Estimates, from a fitted model

# ML-estimated dielectric constant; ML-estimated formation enthalpy [eV/atom]
Sr7Y7B3O22 | 15.2, -3.52
Mg3Sc6Sn3W2O24 | 20.7, -2.97
Be0.39Cu0.61O | 9.1, -1.63
Dy0.3Gd0.7FeO3 | 27.7, -2.83
PrIn3Pb2O8 | 38.1, -1.99
LiTiYO4 | 28.2, -3.36
hexagonal Cu3ZrRu2O9 [P63/mmc, #194] | 25.7, -1.50
Yb3Pb2Cl17 | 8.3, -1.77
BiFe0.9Sc0.1O3 | 45.0, -1.59
MnWH12I2O9 | 6.4, -1.17
Ba2NdTaO6 | 38.9, -3.42
CuBiClO2 | 19.8, -1.13
Ca4SmAl3O10 | 12.6, -3.48
Gd3Bi0.02B0.98WO9 | 17.3, -3.24
CsYS2O6 | 7.4, -2.29
Ca0.26Sr0.74MnO3 | 40.4, -2.56